Y6PdTe5 (space group C2/m) | ML-r2SCAN+rVV10 | transverse acoustic velocity 2.36 km s⁻¹
Gd4SiO8 (space group Pnma) | ML-r2SCAN | transverse acoustic velocity 2.67 km s⁻¹
LaRu2SAs (space group Cmcm) | ML-r2SCAN | transverse acoustic velocity 2.74 km s⁻¹
Sr2YAgSe4 (space group P2/m) | ML-r2SCAN+rVV10 | transverse acoustic velocity 2.25 km s⁻¹
K2Cu2HfS4 (space group C2/m) | ML-r2SCAN | transverse acoustic velocity 2.44 km s⁻¹
Si5In4Al (space group P4/mmm) | ML-r2SCAN | transverse acoustic velocity 2.33 km s⁻¹
MgMnPd6 (space group P4/mmm) | ML-r2SCAN | transverse acoustic velocity 2.20 km s⁻¹
Mg2Mn3O8 (space group C2/m) | ML-r2SCAN | transverse acoustic velocity 3.93 km s⁻¹
HoNi9In2 (space group P4/mbm) | ML-r2SCAN | transverse acoustic velocity 2.70 km s⁻¹
Ru6CuGa5 (space group Cmmm) | ML-r2SCAN | transverse acoustic velocity 3.07 km s⁻¹
KMnPt (space group Iba2) | ML-r2SCAN+rVV10 | transverse acoustic velocity 1.66 km s⁻¹
Ba3Mn2Co2O12 (space group P1) | ML-r2SCAN+U | transverse acoustic velocity 2.85 km s⁻¹
Sc2Hf5O13 (space group Pc) | ML-r2SCAN+rVV10 | transverse acoustic velocity 3.37 km s⁻¹
CaAuAl6 (space group P4/mmm) | ML-r2SCAN | transverse acoustic velocity 3.20 km s⁻¹
Ca4La3Ni4Ge6Ir4 (space group P4/mmm) | ML-r2SCAN | transverse acoustic velocity 2.41 km s⁻¹
Ba2Y3Ga2Sn2 (space group P21/c) | ML-r2SCAN | transverse acoustic velocity 2.15 km s⁻¹
Ra2NiPtO6 (space group P-3m1) | ML-r2SCAN+U+rVV10 | transverse acoustic velocity 1.91 km s⁻¹
C6H6TiNO4 (space group P21/c) | ML-r2SCAN+rVV10 | transverse acoustic velocity 2.35 km s⁻¹
WRh (space group C2221) | ML-r2SCAN | transverse acoustic velocity 3.01 km s⁻¹
CdNi3B4O10 (space group P1) | ML-r2SCAN+U | transverse acoustic velocity 3.45 km s⁻¹
Rh10H12ZnN4O4 (space group P-1) | ML-r2SCAN+rVV10 | transverse acoustic velocity 2.70 km s⁻¹
N7H5SrO7Al (space group P-1) | ML-r2SCAN+rVV10 | transverse acoustic velocity 2.49 km s⁻¹
Sc3TiZn11Fe2Ag5 (space group I4/mmm) | ML-r2SCAN | transverse acoustic velocity 2.27 km s⁻¹
C10H8Br2O (space group P-1) | ML-r2SCAN+rVV10 | transverse acoustic velocity 1.64 km s⁻¹